KPa4In2SbSO18 (P21/m), (201) surface by ML-r2SCAN+rVV10 => ionization potential 6.08 eV
glassy Si–Hf–O–N (31.9 at.% Si, 10.1 at.% Hf, 5.8 at.% O and 52.2 at.% N) by ML-r2SCAN (remark: a learned potential made the glass) => zero-frequency dielectric constant 11.7
Ba₄PdPt (I422, No. 97) by ML-r2SCAN => G 9.1 GPa
glassy Si₁₇.₈B₆.₈La₆.₈Ti₄.₃O₆₄.₄ by ML-r2SCAN (remark: a learned potential made the glass) => zero-frequency dielectric constant 8.5
C₁₄H₂₂Cl₄N₂ZnO₁₀ (P-1, No. 2) by ML-HSE06 => predicted bandgap 3.77 eV
(011) DyInO₃ surface (Pnma, No. 62) by an ML model of the study of adsorption in HSE06 (starting from r2SCAN's structures) => ΔE_ads(H₂O) at the HSE06 level -1.02 eV
Hf3Bi on amorphous ZrO2 by ML-r2SCAN (remark: a learned potential made the glass; this method failed a lab check) => effective metal work function 3.64 eV
cubic yttrium antimonide (100)/cubic cesium hexachloroplatinate (100) contact by ML-r2SCAN+rVV10 with HSE06 band edges (remark: this method failed a lab check) => n-type SBH 0.67 eV
glassy Hf₂₀.₉La₉.₂P₄.₁O₆₅.₈ by ML-r2SCAN (remark: a learned potential made the glass) => zero-frequency dielectric constant 18.2
Pd₅SbTe (P4/mmm, No. 123) by ML-r2SCAN => unscreened plasma frequency 4.77 eV
PbPtSe₃Te₄ (P31c, No. 159) by ML-HSE06 => predicted bandgap 0.00 eV
Ni3Si on amorphous HfSiO4 by ML-r2SCAN (remark: a learned potential made the glass) => work of separation W_sep without relaxation 0.87 J/m2
B₂CdO₄ (Cccm, No. 66), V_{B} by ML-HSE06 (remark: further charges may be stable) => (1-/0) level relative to the valence band maximum 1.79 eV
Ca₂FeLiN₂ (P4₂/mnm, No. 136) by ML-r2SCAN, with HSE06's ε∞ => static k value 13.8
tungsten mononitride/SiGe (100) Schottky junction by ML-r2SCAN => interface energy E_int -1.33 J/m2
As₄Cu₂LaY (P4mm, No. 99) by ML-r2SCAN+rVV10 => E_f -0.96 eV atom⁻¹